Estimated by a model fitted to DFT

Fm-3m NdTe(100) on R-3m PtCoO2(11-20) by ML-r²SCAN+rVV10 -> work of separation 2.6 J/m^2
Pt3Sn(111) on top of WSi-terminated W5Si3(110) (W5Si3 structure) by ML-r²SCAN+rVV10 (remark: this method has passed no lab check, and failed one on pairs that react) -> work of separation 4 J/m^2
Mo2N(001) [I41/amd] grown on FeSi(110) [P213] by ML-r²SCAN+rVV10 (remark: this method failed a lab check: work of separation) -> work of separation 3.7 J/m^2
Cmcm Pd3S(110) on P212121 Ag2SiO3(011) by ML-r²SCAN+rVV10 (remark: this method failed a lab check: work of separation) -> work of separation 1.8 J/m^2
AuSn(10-11) [P63/mmc] grown on LaZn5(11-21) [P6/mmm] by ML-r²SCAN+rVV10 -> work of separation 2.2 J/m^2
Zr5Te4(110) [I4/m] grown on LuNbO4(110) [C2/c] by ML-r²SCAN+rVV10 (remark: this method failed a lab check: work of separation) -> work of separation 0.8 J/m^2
PaAs(100) [Fm-3m] grown on ZnGa2O4(100) [Fd-3m] by ML-r²SCAN+rVV10 (remark: this method failed a lab check: work of separation) -> work of separation 3.3 J/m^2
La2Hf2O7(110) [Fd-3m] grown on CaTiO3(001) [Pnma] by ML-r²SCAN+rVV10 -> work of separation 0.9 J/m^2
Nd(0001) [P63/mmc] grown on Ta2Si(101) [I4/mcm] by ML-r²SCAN+rVV10 -> work of separation 2.9 J/m^2
KI(110) [Fm-3m] grown on CaZn2P2(0001) [P-3m1] by ML-r²SCAN+rVV10 -> work of separation 0.3 J/m^2
P63/mmc BN(0001) on P42/mbc SeO2(100) by ML-r²SCAN+rVV10 -> work of separation 0.3 J/m^2
RuO2(100) [P42/mnm] grown on YPo(100) [Fm-3m] by ML-r²SCAN+rVV10 -> work of separation 3 J/m^2
Ag(100) [Fm-3m] grown on AuZn(100) [Pm-3m] by ML-r²SCAN+rVV10 -> work of separation 2.2 J/m^2
Ti2AlN(0001) [P63/mmc] grown on CuGaS2(101) [I-42d] by ML-r²SCAN+rVV10 (remark: this method failed a lab check: work of separation) -> work of separation 3.3 J/m^2